Estimates for ideal, clean interfaces

HfW₂ (100) deposited on PbI₂ (0001) | ML-estimated r2SCAN+rVV10 (remark: this method failed a lab check: work of separation) | work of separation: 1.19 J/m²
TiAl-terminated Ti₃AlC (111) (antiperovskite structure) with a Pb (001) overlayer | ML-estimated r2SCAN+rVV10 (remark: this method has passed no lab check, and failed one on pairs that react) | work of separation: 1.98 J/m²